- Ta₂CaO₆ [#162], Cr_Ca: ML-r2SCAN with HSE06 band edges (remark: further charges may be stable) acceptor level (0/1-) above Ev 4.96 eV
- SnO [#62], Li_Sn: ML-r2SCAN+rVV10 with HSE06 band edges (remark: further charges may be stable) acceptor level (0/1-) above Ev 0.03 eV
- CdCu₂SiTe₂Se₂ [#42], Na_Cd: ML-DD-RSH-CAM (remark: further charges may be stable) acceptor level (0/1-) above Ev 0.02 eV
- LuCaNaF₆ [#44], Bi_Lu: ML-r2SCAN with HSE06 band edges (remark: further charges may be stable) acceptor level (0/1-) above Ev 7.59 eV
- Mg₃Te₂O [#9], v_Te: ML-DD-RSH-CAM (remark: further charges may be stable) acceptor level (0/1-) above Ev 3.22 eV
- ordered SiSe₁.₅S₀.₅ [#8], P_Si: ML-r2SCAN+rVV10 with HSE06 band edges (remark: further charges may be stable) acceptor level (0/1-) above Ev 1.86 eV
- ZrF₄ [#14], Nb_Zr: ML-r2SCAN with HSE06 band edges (remark: further charges may be stable) acceptor level (0/1-) above Ev 7.63 eV
- GaAgGeSe₄ [#82], Br_Se: ML-r2SCAN with HSE06 band edges (remark: further charges may be stable) acceptor level (0/1-) above Ev 1.47 eV
- ZnSrF₄ [#36], Fᵢ: ML-DFT-HSE06 (remark: further charges may be stable) acceptor level (0/1-) above Ev 1.22 eV
- Be₄AlC₂HS [#186], v_S: ML-DD-RSH-CAM (remark: further charges may be stable) acceptor level (0/1-) above Ev 2.53 eV
- ordered Cd₀.₇₅Zn₀.₂₅Te [#215], Li_Zn: ML-r2SCAN+rVV10 with HSE06 band edges (remark: further charges may be stable) acceptor level (0/1-) above Ev 0.06 eV
- Ca₄NH₅ [#166], v_N: ML-DD-RSH-CAM (remark: further charges may be stable) acceptor level (0/1-) above Ev 3.62 eV
- C₁₅H₁₈ClNO [#4], Ti_N: ML-r2SCAN with HSE06 band edges (remark: further charges may be stable) acceptor level (0/1-) above Ev 4.09 eV
- ZnBeSi₂P₄ [#82], Te_P: ML-r2SCAN with HSE06 band edges (remark: further charges may be stable) acceptor level (0/1-) above Ev 2.11 eV
- GaAgS₂ [#122], Co_Ga: ML-DFT-HSE06 (remark: further charges may be stable) acceptor level (0/1-) above Ev 0.38 eV
- Zn₂P₂O₇ [#12], Fe_Zn: ML-r2SCAN with HSE06 band edges (remark: further charges may be stable) acceptor level (0/1-) above Ev 5.48 eV